ML estimates for real and hypothetical materials (not calculations)

NaAg3Th2Te6 in C2/m, (100) surface; ML-DFT (r2SCAN); ionization energy: 5.01 eV
(100)-oriented mercury(II) metavanadate surface in C2/m; ML-r²SCAN+rVV10; ionization energy: 7.69 eV
HgSc2S4 in P63/mmc, (10-10) surface; ML-r²SCAN+rVV10; ionization energy: 6.12 eV
Na2PdSi5S12 in P4/n, (100) surface; ML-DFT (r2SCAN); ionization energy: 5.50 eV
(112)-oriented Be4ZnO5 surface in I-4; ML-r²SCAN+rVV10; ionization energy: 6.75 eV
(100)-oriented MgCs2Si4Te8 surface in I-42m; ML-r²SCAN+rVV10; ionization energy: 5.05 eV
(10-10)-oriented W2TeS6 surface in P31m; ML-r²SCAN+rVV10; ionization energy: 5.26 eV
(110)-oriented MoMgBa2O6 surface in Fm-3m; ML-r²SCAN+U; ionization energy: 5.66 eV